Properties predicted by machine learning for known or invented materials

Crystal & Symmetry & Functional & Result \\
\hline
ScPd6Sb2 & C2/m & ML-DFT (r2SCAN) & Drude plasma energy (maximum over directions) 4.92 eV \\
KSc(SO4)2 & C2/m & ML-hybrid DFT (HSE06) & optical anisotropy Δn 0.037 \\
Cs2SnSe2 & Immm & ML-r2SCAN+rVV10 shifted to the HSE06 gap & lowest photon energy with direct absorption coefficient α_dir ≥ 10 μm⁻¹ 2.43 eV \\
Ac4SiS3 & I4/mmm & ML-DFT (r2SCAN) & net magnetization 0.000 μ_B/atom \\
Mn4BeCu12Pd10 & Pmmn & ML-DFT (r2SCAN) & ε″(633 nm) 21.1 \\
La15Sb3AsPb4Se15 & Pm-3m & ML-r2SCAN+rVV10 & N(EF) including spin-orbit coupling 0.284 per eV per atom \\
BaNi4Sn & Cmmm & ML-DFT (r2SCAN) & L* (CIELAB colour) 79.1 \\
ScZn2Sn2Au3 & P-62m & ML-DFT (r2SCAN) & transverse contraction ratio 0.397 \\